KYbMgGe2Se5 (space group No. 9) / ML-DFT-HSE06 / net spin moment 0.000 Bohr magnetons per atom
SrCO3·H2O (space group No. 63) / ML-r²SCAN+rVV10 / atomization energy per atom 5.13 eV/atom
In0.875Ga0.125As/In0.125Al0.875As0.25P0.75 heterostructure on In0.125Ga0.875As(110) / ML-HSE06+SOC / estimated energy gap of In0.125Al0.875As0.25P0.75 1.99 eV
K3Bi2Cl9 (space group No. 164) / ML-r²SCAN+rVV10 / effective mass of electrons in the (001) plane 0.67 m0
Fm-3m Pt(111) on P-3m1 MgCl2(0001) / ML-r²SCAN+rVV10 with HSE06 band edges (remark: this method failed a lab check) / Schottky barrier height for holes 3.95 eV
Nb14WIn (space group No. 65) / ML-DFT-r2SCAN / net spin moment 0.000 Bohr magnetons per atom
Ba3SrMg4Cl16 (space group Cm), at 300 K / ML-DFT-r2SCAN / tunnelling contribution as a percentage of thermal conductivity 48.5
Sc2IrPtAl4 (space group No. 38) / ML-DFT-r2SCAN / absorption cross section per unit volume of a small sphere in water from 400 to 700 nm 18.2 μm²/μm³